compound & space group & functional & result \\
\hline
Au₂Sn₂La₃Ca₄Sr & P3m1, no. 156 & ML-r2SCAN meta-GGA & resistivity × MFP, worst axis 74 ×10⁻¹⁶ Ω m² \\
MgDyCoO₄ (magnesium dysprosium cobalt oxide) & I4mm, no. 107 & ML-r2SCAN+U & elastic constant C13 120 GPa \\
SrBa₈As₅P₃ & Cmc2₁, no. 36 & ML-r2SCAN+rVV10 and r2SCAN & max. longitudinal piezo voltage constant g 22 mV m/N \\
Pd₉AgCu₂Ga₂Al₄ & P4/mmm, no. 123 & ML-r2SCAN meta-GGA & lateral contraction ratio ν 0.377 \\